Bi2S5Sn2 in #164
functional: ML-r2SCAN+rVV10
bulk modulus: 39.6 GPa

LiSc3 in I4/mmm
functional: ML-r2SCAN meta-GGA
electron-phonon resistivity at 300 K: 78 μΩ-cm

C2Ca2Mg5P3 in #139
functional: ML-r2SCAN meta-GGA
elastic shear modulus: 45.3 GPa

orthorhombic SrHfO3(010)/tetragonal ZnCN2(110) heterointerface
functional: ML-r2SCAN+rVV10 with HSE06 band edges
valence band lineup (SrHfO3 measured from ZnCN2): -0.33 eV

interface between Sr(111) and Ta2C(01−12)
functional: ML-r2SCAN+rVV10
remark: this method failed a lab check
work of separation (WoS): 1.92 J/m2

SrNbMoO6 in P1, at 300 K
functional: ML-r2SCAN+U
monoisotopic lattice thermal conductivity: 2.90 W/m·K

BaMnSc2S5 in Pnnm, Ba on Sc's site, in the growth that favours it most
functional: ML-r2SCAN+rVV10 with HSE06 band edges
remark: further charges may be stable
defect formation energy at mid-gap: 1.93 eV

MgSiTe3 in #148, tellurium interstitial, under the most favorable growth conditions for the defect
functional: ML-r2SCAN with HSE06 band edges
remark: further charges may be stable
defect formation energy at mid-gap: 1.61 eV